Estimates from a network trained on simulations (not simulated directly)

[ML-r2SCAN with HSE06 band edges] HfNi2Si2 on InP(110) (remark: this method failed a lab check): electron Schottky barrier = 0.31 eV
[ML-r2SCAN with HSE06 band edges] NbZn3–diamond(001) interface (remark: this method failed a lab check): electron Schottky barrier = 4.18 eV
[ML-r2SCAN with HSE06 band edges] Ir2Si–Ga2AsP(001) interface (remark: this method failed a lab check): electron Schottky barrier = 1.08 eV
[ML-r2SCAN with HSE06 band edges] IrSi–α-Ga2O3(11-20) interface (remark: this method failed a lab check): electron Schottky barrier = 0.53 eV
[ML-r2SCAN with HSE06 band edges] TiGe2–AlN(000-1) interface (remark: this method failed a lab check): electron Schottky barrier = 2.39 eV
[ML-r2SCAN with HSE06 band edges] VNi2–CdTe(110) interface (remark: this method failed a lab check): electron Schottky barrier = -0.06 eV
[ML-r2SCAN with HSE06 band edges] PtPb4–Ge(001) interface (remark: this method failed a lab check): electron Schottky barrier = 0.67 eV
[ML-r2SCAN with HSE06 band edges] Co2Si–3C-SiC(110) interface (remark: this method failed a lab check): electron Schottky barrier = 0.56 eV
[ML-r2SCAN with HSE06 band edges] TiSb–Ga2AsSb(001) interface (remark: this method failed a lab check): electron Schottky barrier = 0.07 eV
[ML-r2SCAN with HSE06 band edges] HfSi2 on 6H-SiC(000-1) (remark: this method failed a lab check): electron Schottky barrier = 1.45 eV
[ML-r2SCAN with HSE06 band edges] Gd3Si5–AlGaN2(000-1) interface (remark: this method failed a lab check; 4f levels left out): electron Schottky barrier = 1.41 eV
[ML-r2SCAN with HSE06 band edges] Ni2Si on 6H-SiC(0001) (remark: this method failed a lab check): electron Schottky barrier = 1.28 eV